Task: estimate the ML-r2SCAN+rVV10 result for Pnma SrY2O4(001) on R-3m Cs2O(10-14).
Answer: interface dipole potential step ΔV 1.98 eV

Q: What does ML-r2SCAN+rVV10 give for the monoclinic lutetium niobate (010)/perovskite gadolinium orthogallate (100) interface?
A: The interface dipole potential step ΔV is 0.55 eV.

Task: estimate the ML-r2SCAN+rVV10 result for the cubic calcium selenide (100)/trigonal CaO2H2(0001) interface.
Answer: interface dipole potential step ΔV 1.66 eV

Task: estimate the ML-r2SCAN+rVV10 result for the trigonal magnesium iodide (01-11)/gallium selenide (0001) (P63/mmc) interface, coincidence cell 2.
Answer: interface dipole potential step ΔV 0.04 eV